## SnCr2BaS5 (No. 19)
ML-r2SCAN results
G-modulus: 22 GPa

## CrMnRbF6 (No. 149)
ML-HSE06 results
estimated E_g: 4.9 eV

## NiMg2 (No. 63), (1 1 1) face
ML-r2SCAN results
work function: 3.6 eV

## Rh3RuIr5Ta2Mg (No. 129), (1 0 3) face
ML-BEEF-vdW, on RPBE's structures results
adsorption energy ΔE_ads of OH calculated with the BEEF-vdW functional: -1.0 eV